These calculated values have been blurred a little, so none is exact

| formula | case | method | remark | stabilization energy of the pair in N_O(-1) + S_O(+2) → N_O–S_O(+1) [eV] |
|---|---|---|---|---|
| monoclinic HfO2 | nitrogen substituting for oxygen next to sulfur replacing an oxygen atom | approximate HSE06 | a level of N_O–S_O may be missing | 2.18 |